Surrogate-model predictions for materials that may not exist

Within ML-r²SCAN, crystalline Mo3NbC4 in contact with a-HfO2 (remark: a learned potential made the glass) is found to have an unrelaxed work of separation of 1.3 J m-2.